Estimates, from a fitted model

Columns: ML-estimated volume per atom [Å^3]; ML-estimated bulk modulus [GPa]
Sr₇Sc₃Nb₃S₂O₂₅, 13.6, 101
Li0.95HoNa0.05F4, 11.9, 84
HgCCl2O, 23, 11.3
Ca₂VSbO₆, 12.7, 115
NiSi₀.₉₆Ge₀.₀₄, 12.1, 163
GdP₂Ru₂, 15.7, 128
RbNd₂RuO₆, 14.8, 104
tetragonal Eu₀.₀₉Lu₀.₉₁TaO₄ (I4₁/amd, #141), 12.0, 173
KLiTiF₆, 13.7, 30.3
Ba₂CaAs₆O₁₈, 13.9, 68
Zn₄CuH₆S₂O₁₄, 9.7, 65
LiAs₂CrO₇, 11.6, 76
Au₃P₃Yb₂Zr₃, 18.9, 123
BaTlSbSe3, 32, 25.5
Bi₂Te₇O₇, 21, 37.7
Fe₉Sb₈F₁₀O₁₆, 13.7, 67
Te3Nb3N, 22, 79
Mn₆In₄Bi₆Te₂₁, 31, 31.0
Na₅B₂V₃O₁₃, 12.8, 46.6
Na₂MnCuSi₆N₆O₂, 13.1, 106
La2SiO4(PbO3), 14.0, 120
SbWOF₉, 15.4, 14.1
rhombohedral K₆TeO₆ (R3̄, #148), 19.1, 39.7
Ca₄Ge₃H₆Rh₂O₁₆, 10.7, 90